ML estimates for real and hypothetical materials

| Crystal | Functional | Remark | Static dielectric constant |
|---|---|---|---|
| amorphous C41Si24B19N16 at 3.048 g/cm³ | ML-r²SCAN | a learned potential made the glass | 12.2 |
| non-crystalline Ge₀.₅₁Al₀.₄₉O₀.₈₄₁N₀.₆₀₉ | ML-r²SCAN | a learned potential made the glass | 10.0 |
| non-crystalline 26.6In₂O₃–40.5SnO₂–17.7TeO₂–15.2HfO₂ (mol%) | ML-r²SCAN | a learned potential made the glass | 16.1 |
| non-crystalline 71HfO₂–15SiO₂–14ZrO₂ (mol%) | ML-r²SCAN | a learned potential made the glass | 16.8 |
| non-crystalline 81SiO₂–11TiO₂–8CaO (mol%) | ML-r²SCAN | a learned potential made the glass | 5.22 |
| non-crystalline Ge₂₈Sb₃₉S₃₃ | ML-r²SCAN | a learned potential made the glass | 26.3 |
| non-crystalline 59.1ZrO₂–37.3TiO₂–3.6Sc₂O₃ (mol%) | ML-r²SCAN | a learned potential made the glass | 25.3 |
| amorphous Hf86Au14 oxynitride with 50% N | ML-r²SCAN | a learned potential made the glass | 25.1 |